ML-HSE06 predicts that substitutional Al on the Ca site (Al$_{Ca}$) in TiCa$_2$O$_4$ (space group P4$_3$22, #95) (remark: further charges may be stable) has a charge-state transition level (+/0) referenced to the VBM of 4.17 eV.
ML-r2SCAN+rVV10 predicts that Ga(010)/LaAlO$_3$(10$\bar{1}$0) (rhombohedral perovskite type) (remark: this method failed a lab check) has an interfacial cleavage energy of 0.90 J/m².
ML-HSE06 gives Pt$_3$Pd$_3$Rh$_2$ (space group Pmmm, #47) an estimated band gap of 0.00 eV.
ML-r2SCAN gives amorphous Si–Te–Se (15 at.% Si, 28 at.% Te and 57 at.% Se) (remark: a learned potential made the glass) a static relative permittivity of 12.6.
ML-r2SCAN gives the Ni–In antisite pair in In$_4$NiC$_2$ (space group Pm, #6) (charge: 0) a defect formation energy E$_{form}$ of a closely spaced antisite pair of 2.21 eV.
ML-r2SCAN+rVV10, quasi-harmonic to first order predicts that AsInTe$_2$ (space group R$\bar{3}$m, #166) has a r2SCAN-calculated average linear thermal expansivity at room temperature of 24.0 ppm/°C.
ML-r2SCAN+rVV10 gives RbCaF$_3$(100) grown on trigonal La$_2$O$_3$(0001), lattice match 2 (remark: this method failed a lab check) a work of separation (WoS) of 0.76 J/m².
ML-r2SCAN+rVV10 with HSE06 band edges gives LuMg(100) on Rb$_2$O(111), lattice match 2 (remark: this method failed a lab check) a Schottky barrier height for electrons of 1.87 eV.